Rough figures, taken from calculations and perturbed at random

## In2O3 [Ia-3], Cu migration by the interstitial mechanism, bixbyite, charge +1
approximate r2SCAN results
energy barrier for diffusion (excluding formation) (in all three dimensions): 0.9 eV